1. NaK5Ta2Ge8O24 (P1): ML-DFT-r2SCAN magnetization M 0.000 μB per atom